{"compound": "ZrGa3O", "space_group": "R3m", "method": "ML-r2SCAN", "bulk modulus [GPa]": 101}
{"compound": "Be5PoTe4", "space_group": "I-4m2", "system": "interstitial H, in the growth that favours it most", "method": "ML-r2SCAN with HSE06 band edges", "remark": "further charges may be stable", "defect formation energy with E_F halfway between the VBM and CBM [eV]": 1.54}
{"compound": "GaAgO2", "space_group": "I-42d", "method": "ML-r2SCANh", "static dielectric constant": 10.4}
{"compound": "Pt(111) on MgSiN2(010) (β-NaFeO2 structure)", "method": "ML-r2SCAN+rVV10 with HSE06 band edges", "n-SBH [eV]": 3.38}
{"compound": "Pd3AlTi3Nd2C", "space_group": "P-3m1", "system": "(0001) surface plane", "method": "ML-r2SCAN", "surface energy [J/m²]": 1.43}
{"compound": "Ta (110)/WO3 (001) interface", "method": "ML-r2SCAN+rVV10 with HSE06 band edges", "remark": "this method failed a lab check", "n-SBH [eV]": -1.00}
{"compound": "Sc14BeSb", "space_group": "Amm2", "method": "ML-r2SCAN", "enthalpy of formation [eV/atom]": -0.11}
{"compound": "hexagonal C (0001)/Sb2Se3 (100) interface", "method": "ML-r2SCAN+rVV10 with HSE06 band edges", "remark": "this method failed a lab check", "n-SBH [eV]": 0.39}
{"compound": "β-Al1.25Ga0.75O3/β-Al1.5Ga0.5O3 heterostructure, coherently strained to (−201)-oriented β-Al0.25Ga1.75O3", "method": "an ML model of a dielectric-dependent hybrid with spin–orbit coupling", "remark": "this method failed a lab check", "conduction band offset (β-Al1.5Ga0.5O3 relative to β-Al1.25Ga0.75O3) [eV]": 0.17}
{"compound": "Co15ScHo2P8", "space_group": "P63/mmc", "method": "ML-r2SCAN", "remark": "without LO-TO splitting", "highest phonon wavenumber at q = 0 (without LO–TO splitting) [cm⁻¹]": 477}
{"compound": "amorphous Ge34Si21Te22Se23", "method": "ML-r2SCAN+D3", "remark": "a learned potential made the glass", "formation energy per atom (ΔE_f) [eV/atom]": -0.02}
{"compound": "a-Si0.62B0.38OxNy (N/(N+O) = 0.13)", "method": "ML-r2SCAN+rVV10", "remark": "a learned potential made the glass", "density [g/cc]": 2.14}
{"compound": "PdCo7Fe8Li32S32", "space_group": "Cm", "method": "ML-r2SCAN", "r2SCAN-calculated ε_inf": 6.43}
{"compound": "CoGa3As4O16", "space_group": "Cmm2", "method": "ML-r2SCAN", "remark": "without LO-TO splitting", "highest phonon wavenumber at q = 0 (without LO–TO splitting) [cm⁻¹]": 853}
{"compound": "InY2Ge2", "space_group": "Immm", "system": "(110) surface plane", "method": "ML-r2SCAN", "work function φ [eV]": 3.91}
{"compound": "Na2BMg2In3", "space_group": "P-4m2", "system": "(112) surface plane", "method": "ML-r2SCAN", "surface energy [J/m²]": 0.50}
{"compound": "TiAl(101) on Li2CO3(001) (zabuyelite structure)", "method": "ML-r2SCAN+rVV10 with HSE06 band edges", "n-SBH [eV]": 2.87}
{"compound": "a-Mg0.55Si0.45OxNy (N/(N+O) = 0.35)", "method": "an ML model of a learned potential", "density [g/cc]": 2.82}
{"compound": "LaP5O14", "space_group": "P21/c", "system": "(11-1) surface plane, from the bulk band edges", "method": "ML-HSE06", "ionisation energy [eV]": 9.83}
{"compound": "a-Hf0.96Si0.04OxNy (N/(N+O) = 0.5)", "method": "ML-r2SCAN", "remark": "a learned potential made the glass", "total dielectric constant (electronic + ionic)": 24.4}
{"compound": "BiSnY", "space_group": "P4/nmm", "system": "(102) surface plane", "method": "ML-r2SCAN+rVV10", "work function φ [eV]": 4.13}
{"compound": "LaRhB2O6", "space_group": "R-3", "method": "ML-r2SCANh", "enthalpy of formation [eV/atom]": -2.56}
{"compound": "RhSn2/Si (111) Schottky junction, with interfacial Zn", "method": "ML-r2SCAN with HSE06 band edges", "remark": "this method failed a lab check", "n-SBH [eV]": 0.66}
{"compound": "FeCaPN", "space_group": "P4/nmm", "method": "ML-PBEsol", "bulk modulus [GPa]": 145}
{"compound": "CeTeBr", "space_group": "Pnma", "method": "ML-r2SCAN+rVV10", "enthalpy of formation [eV/atom]": -1.99}
{"compound": "Ga2Zr6YCa2N8", "space_group": "Pm", "method": "ML-r2SCAN", "shear modulus μ [GPa]": 110}
{"compound": "Ta2Se3 bilayer", "method": "ML-r2SCAN+rVV10", "remark": "this method failed a lab check", "ideal work of separation [J/m²]": 0.356}
{"compound": "SrBaTeS", "space_group": "R3m", "system": "carriers: holes", "method": "ML-HSE06 with spin-orbit coupling where it matters, averaged at 300 K, over all directions", "average effective mass of holes with the HSE06 hybrid functional [m_0]": 0.67}
{"compound": "BeHg3Se4", "space_group": "P-1", "method": "ML-HSE06", "predicted bandgap energy [eV]": 0.93}
{"compound": "crystalline TaZr on amorphous ZrO2", "method": "ML-r2SCAN", "remark": "a learned potential made the glass; this method failed a lab check", "effective work function [eV]": 3.67}
{"compound": "IrBa4", "space_group": "Cmce", "method": "ML-r2SCAN", "shear modulus μ [GPa]": 6.2}
{"compound": "PbS bilayer", "method": "ML-r2SCAN+rVV10", "remark": "this method failed a lab check", "ideal work of separation [J/m²]": 0.388}